Surrogate-model predictions

surrogate r2SCAN+rVV10 predicts that a ZrS(001)/Zn2V2O7(110) junction (remark: this method failed a lab check: work of separation) has a work per unit area to separate the interface into two free surfaces of 0.96 J/m².
surrogate r2SCAN+rVV10 gives an Ag2MoO4(111)/ScN(100) junction a work per unit area to separate the interface into two free surfaces of 1.08 J/m².
surrogate r2SCAN+rVV10 gives a Ba(110)/NaTaO3(010) stack (remark: this method failed a lab check: a work of adhesion's change between two substrates) a reversible work per unit area to separate the interface into two free surfaces of 0.99 J/m².
surrogate r2SCAN+rVV10 predicts that a LaZn5(11-21)/CaTi2O4(010) junction has a work per unit area to separate the interface into two free surfaces of 1.71 J/m².
surrogate r2SCAN+rVV10 gives an AgMg(110)/WB(112) stack (remark: this method has passed no lab check, and failed one on pairs that react) a reversible work per unit area to separate the interface into two free surfaces of 2.46 J/m².
surrogate r2SCAN+rVV10 predicts that a BiOBr(001)/ScBO3(10-14) junction has a work per unit area to separate the interface into two free surfaces of 0.32 J/m².
surrogate r2SCAN+rVV10 predicts that P63/mmc Mg(0001) on I4/mmm Pt2Si(101) has a work per unit area to separate the interface into two free surfaces of 2.59 J/m².
surrogate r2SCAN+rVV10 gives a Lu(0001)/MoP(10-10) junction a work per unit area to separate the interface into two free surfaces of 4.21 J/m².
surrogate r2SCAN+rVV10 gives a FeGa3(101)/cubic CdSe(110) junction a work per unit area to separate the interface into two free surfaces of 1.46 J/m².
surrogate r2SCAN+rVV10 predicts that a Ru7B3(11-20)/TiTc(110) junction has a work per unit area to separate the interface into two free surfaces of 5.3 J/m².
surrogate r2SCAN+rVV10 predicts that a Si(110)/cubic ZnS(100) junction has a work per unit area to separate the interface into two free surfaces of 1.42 J/m².
surrogate r2SCAN+rVV10 predicts that a CoGe(001)/AlSb(110) junction (remark: this method failed a lab check: work of separation) has a work per unit area to separate the interface into two free surfaces of 2.14 J/m².
surrogate r2SCAN+rVV10 predicts that a Pb(100)/ZnCO3(10-14) junction (remark: this method failed a lab check: work of separation) has a work per unit area to separate the interface into two free surfaces of 0.4 J/m².
surrogate r2SCAN+rVV10 predicts that a Ni(111)/LaScO3(010) stack (remark: this method failed a lab check: a work of adhesion's change between two substrates) has a reversible work per unit area to separate the interface into two free surfaces of 1.44 J/m².
surrogate r2SCAN+rVV10 gives a Pd(111)/CaAgAs(10-10) junction (remark: this method failed a lab check: work of separation) a work per unit area to separate the interface into two free surfaces of 2.81 J/m².
surrogate r2SCAN+rVV10 gives a CaZn2As2(0001)/t-ZrO2(101) junction a work per unit area to separate the interface into two free surfaces of 0.77 J/m².